Estimates, from a fitted model

ML-estimated elastic stiffness c_33 [GPa]
Al0.87Sc0.13N (P63mc) = 310
Ta2CdO6 = 310
Nb2V4Pt3 = 360
Ba2PCoN4 = 150
In1.25Fe0.75O3 = 270
CuAgGeBrO6 = 65
CoRe2HO8 = 64
BaCo(CO3)2 (R-3) = 79
RbSrF3 = 90
Rb3NaCr2O8 = 58
LiNa2(NK2)3 = 40
BaLaO3 = 160
AlS2 = 90
Y0.94Gd0.06Si1.67 = 160
YGaSi0.08Ir2B1.92 (I4/mmm) = 320